Machine-learning estimates, not calculations

body-centered cubic molybdenum(110)/hexagonal yttrium disilicide (10-11) junction | ML-estimated r²SCAN+rVV10 | work of interfacial separation: 3.61 J/m2
hexagonal magnesium(0001)/cubic TiIr3(110) junction | ML-estimated r²SCAN+rVV10 | work of interfacial separation: 3.77 J/m2
face-centered cubic lead(110)/orthorhombic Ag2BaSnS4(001) junction | ML-estimated r²SCAN+rVV10 (remark: this method failed a lab check: work of separation) | work of interfacial separation: 0.47 J/m2
tetragonal V3B2(100)/rhombohedral barium titanate (11-20) junction | ML-estimated r²SCAN+rVV10 (remark: this method failed a lab check: work of separation) | work of interfacial separation: 3.01 J/m2
CsCl-type ErMg(110)/rhombohedral KLaO2(10-14) junction | ML-estimated r²SCAN+rVV10 (remark: this method failed a lab check: work of separation) | work of interfacial separation: 0.93 J/m2
rhombohedral perovskite LaCuO3(11-20)/trigonal CaMg2Bi2(10-11) junction | ML-estimated r²SCAN+rVV10 (remark: this method failed a lab check: work of separation) | work of interfacial separation: 1.76 J/m2
orthorhombic BaB2Se6(001)/tetragonal zinc tin phosphide (110) junction | ML-estimated r²SCAN+rVV10 | work of interfacial separation: 0.33 J/m2
Fm-3m Cu(111) on R-3 Y6WO12(10-11) | ML-estimated r²SCAN+rVV10 (remark: this method failed a lab check: work of separation) | work of interfacial separation: 1.21 J/m2
I4/mmm TiGa3(112) on Pm-3m TbZn(110) | ML-estimated r²SCAN+rVV10 | work of interfacial separation: 2.48 J/m2
P63/mmc Mo2GaC(0001) on P42/mnm Ti2N(110) | ML-estimated r²SCAN+rVV10 | work of interfacial separation: 4.53 J/m2
cubic carbon(111)/rhombohedral cadmium chloride (0001) junction | ML-estimated r²SCAN+rVV10 | work of interfacial separation: 0.13 J/m2
body-centered cubic potassium(110)/anti-ThCr2Si2-type Gd2BiO2(101) junction | ML-estimated r²SCAN+rVV10 | work of interfacial separation: 0.93 J/m2
cubic hafnium nitride (100)/cubic scandium trialuminide (110) junction | ML-estimated r²SCAN+rVV10 | work of interfacial separation: 1.8 J/m2
body-centered cubic potassium(100)/cubic lanthanum tristannide (110) junction | ML-estimated r²SCAN+rVV10 | work of interfacial separation: 0.88 J/m2
Cmcm ScGe2(010) on P21/m ZrSe3(001) | ML-estimated r²SCAN+rVV10 (remark: this method failed a lab check: work of separation) | work of interfacial separation: 1.85 J/m2
La(111) on ZrSiO4(101) (zircon structure) | ML-estimated r²SCAN+rVV10 (remark: this method failed a lab check: a work of adhesion's change between two substrates) | work of separation (WoS): 1.85 J/m2
P42/mnm CrO2(101) on P42/nmc ZrO2(100) | ML-estimated r²SCAN+rVV10 (remark: this method failed a lab check: work of separation) | work of interfacial separation: 1.87 J/m2
Fm-3m NbN(100) on I-4 Zr3Te(100) | ML-estimated r²SCAN+rVV10 | work of interfacial separation: 2.5 J/m2
cubic HfW2(111)/cubic lutetium monosulfide (100) junction | ML-estimated r²SCAN+rVV10 | work of interfacial separation: 2.53 J/m2
cubic PtAl(110)/tetragonal iron platinum (001) junction | ML-estimated r²SCAN+rVV10 | work of interfacial separation: 3.67 J/m2
body-centered cubic niobium(110)/cubic trivanadium silicide (111) junction | ML-estimated r²SCAN+rVV10 | work of interfacial separation: 4.21 J/m2
body-centered cubic vanadium(111)/hexagonal Zr5Al3C(0001) junction | ML-estimated r²SCAN+rVV10 | work of interfacial separation: 4.4 J/m2
Fm-3m Pt(100) on Pnma TiSi(210) | ML-estimated r²SCAN+rVV10 | work of interfacial separation: 4.85 J/m2
cubic Ba3SnO(110)/cubic cobalt aluminide (100) junction | ML-estimated r²SCAN+rVV10 | work of interfacial separation: 2.03 J/m2